Compound; Symmetry; Theory; Remark; Result
AlSb/GaAs1−xPx (x = 0.875) heterojunction on InP(001); -; ML-HSE06+SOC; this method failed a lab check; conduction band offset of GaAs0.125P0.875 with respect to AlSb -0.47 eV
monoclinic Zr3Li4Sb2; C2; ML-r2SCAN; -; shear modulus μ 42.4 GPa